Estimates, from a fitted model

Yes — the room-temperature ML-estimated elastic stiffness constant C44 of Ca10Sm4Sb9 is 21 GPa. Yes — the room-temperature ML-estimated elastic stiffness constant C44 of CoNi4Pr is 75 GPa.